Estimated by a model fitted to DFT

Pm-3m ScAl3(100) on I41md TaAs(001)
functional: ML-estimated r2SCAN+rVV10
work of separation: 3.75 J/m²

P4/mbm KAlF4(001) on P213 OsSi(100)
functional: ML-estimated r2SCAN+rVV10
work of separation: 0.36 J/m²

bct In(101)/monoclinic Ga₂S₃(010)
functional: ML-estimated r2SCAN+rVV10
remark: this method failed a lab check: work of separation
work of separation: 0.62 J/m²

C49 HfGe₂(021)/hexagonal Nb₃S₄(101̄0)
functional: ML-estimated r2SCAN+rVV10
work of separation: 1.7 J/m²

P-31m Ta2N(11-2-1) on P42/mnm TiO2(110)
functional: ML-estimated r2SCAN+rVV10
remark: this method failed a lab check: work of separation
work of separation: 2.27 J/m²

cubic YB₁₂(111)/B1 KF(100)
functional: ML-estimated r2SCAN+rVV10
remark: this method failed a lab check: work of separation
work of separation: 0.29 J/m²

trigonal Co₂AlSi₂(0001)/tetragonal Ti₄O₅(100)
functional: ML-estimated r2SCAN+rVV10
work of separation: 2.52 J/m²

hexagonal WC(101̄0)/orthorhombic Ag₂SeO₄(011)
functional: ML-estimated r2SCAN+rVV10
remark: this method failed a lab check: work of separation
work of separation: 1.15 J/m²

cubic CoSi₂(111)/A15 Nb₃Te(111)
functional: ML-estimated r2SCAN+rVV10
work of separation: 3.78 J/m²

Pnma Nb2C(100) on F-43m BeSe(100)
functional: ML-estimated r2SCAN+rVV10
remark: this method failed a lab check: work of separation
work of separation: 2.68 J/m²

cubic SrHg(110)/inverse perovskite Ti₃AlN(100)
functional: ML-estimated r2SCAN+rVV10
work of separation: 1.7 J/m²

ζ-Fe2N-type W₂C(010)/cubic HfB₁₂(111)
functional: ML-estimated r2SCAN+rVV10
work of separation: 5.48 J/m²